Surrogate-model predictions for known or invented materials

Cu$_{2}$ZrF$_{8}$ (space group I222); ML-DFT (r2SCAN); energy separation to the next valence band of the same spin: 0.004 eV
LiOsF$_{6}$ (space group R$\bar{3}$); ML-DFT (r2SCAN); energy separation to the next valence band of the same spin: 0.027 eV
Cr$_{8}$PdO$_{2}$F$_{20}$ (space group P$\bar{1}$); ML-r2SCAN+U; energy separation to the next valence band of the same spin: 0.062 eV
Rb3Ca2NpSe6 (space group C2/m); ML-r2SCAN+rVV10; energy separation to the next valence band of the same spin: 0.074 eV
Ba2AsRuO6 (space group P-1); ML-DFT (r2SCAN); energy separation to the next valence band of the same spin: 0.082 eV
Y$_{3}$Mn$_{2}$Sb$_{3}$O$_{14}$ (space group R$\bar{3}$m); ML-r2SCAN+U; energy separation to the next valence band of the same spin: 0.018 eV
(NH$_{4}$)$_{2}$CdNi(SON)$_{6}$ (space group P2$_{1}$/c); ML-r2SCAN+rVV10; energy separation to the next valence band of the same spin: 0.009 eV
Pb3Fe10SnO20 (space group C2/m); ML-r2SCAN+U; energy separation to the next valence band of the same spin: 0.040 eV
Cd$_{2}$LuMoO$_{6}$ (space group Immm); ML-r2SCAN+U; energy separation to the next valence band of the same spin: 1.182 eV
Fr2ReF6 (space group Fm-3m); ML-r2SCAN+rVV10; energy separation to the next valence band of the same spin: 0.002 eV
manganese metastannate (space group C2/c); ML-r2SCAN+U; energy separation to the next valence band of the same spin: 0.038 eV
GdAlTcO$_{6}$ (space group P2$_{1}$/m); ML-r2SCAN+U; energy separation to the next valence band of the same spin: 0.008 eV
MnSnGe$_{2}$Cl$_{8}$ (space group P$\bar{1}$); ML-r2SCAN+U+rVV10; energy separation to the next valence band of the same spin: 0.116 eV
Mg$_{3}$Ge$_{3}$V$_{2}$O$_{12}$ (space group C2/c); ML-r2SCAN+U; energy separation to the next valence band of the same spin: 0.003 eV
SbAl$_{2}$CrSe$_{6}$ (space group C2/c); ML-DFT (r2SCAN); energy separation to the next valence band of the same spin: 0.048 eV
Ba$_{3}$Cr$_{2}$Ge$_{4}$O$_{14}$ (space group C2); ML-r2SCAN+U; energy separation to the next valence band of the same spin: 0.030 eV
SnMnV(AsO$_{4}$)$_{2}$F$_{2}$ (space group P$\bar{1}$); ML-r2SCAN+U; energy separation to the next valence band of the same spin: 0.137 eV
Cs2Mn(SO4)F3 (space group Pbcn); ML-r2SCAN+U; energy separation to the next valence band of the same spin: 0.004 eV
Bi$_{2}$CoMnO$_{6}$ (space group R3); ML-r2SCAN+U; energy separation to the next valence band of the same spin: 0.034 eV
KNaMn$_{2}$TlF$_{7}$ (space group I4/mmm); ML-r2SCAN+U; energy separation to the next valence band of the same spin: 0.000 eV
CaOs(BiO$_{3}$)$_{2}$ (space group R$\bar{3}$); ML-r2SCAN+U; energy separation to the next valence band of the same spin: 0.474 eV
Ca$_{5}$Eu$_{8}$Zn$_{4}$O$_{21}$ (space group I4/m); ML-DFT (r2SCAN); energy separation to the next valence band of the same spin: 0.006 eV
Tl$_{2}$CuHgF$_{6}$ (space group I4/mmm); ML-DFT (r2SCAN); energy separation to the next valence band of the same spin: 0.520 eV
Co2Pd3O9 (space group Aea2); ML-r2SCAN+U; energy separation to the next valence band of the same spin: 0.030 eV